Machine-learning estimates for possibly hypothetical materials.

non-crystalline As8Te92
functional: ML-r2SCAN+rVV10
remark: a learned potential made the glass
mass density ρm: 5.70 g/cm^3